Properties predicted by machine learning for possibly hypothetical materials (not first-principles results):

Within an ML model of a dielectric-dependent hybrid+SOC, the SrZrxHf1−xO3 (x = 0.25)–calcium titanate heterointerface, pseudomorphic on SrTiO3(001) (remark: this method failed a lab check) is found to have a hole barrier from the first layer into the second of -0.50 eV. C4 Ca2 Sc1 (No. 1) was studied in ML-r2SCAN, where its resistivity at 300 K equals 75 μΩ cm.